crystal & space group & method & m$_h$* [m_0] \\
\hline
O5 Se1 W1 & P6$_3$22, No. 182 & ML-r2SCAN meta-GGA & 1.7 \\
Cs2 Cu1 F6 Pb1 & Fm-3m, No. 225 & ML-r2SCAN meta-GGA & 1.0 \\
CsLi6BiO6 & R-3m & ML-r2SCAN meta-GGA & 2.5 \\
Cs14Li7Fe9CuCl48 & Fm-3m & ML-r2SCAN+U+rVV10 & 7 \\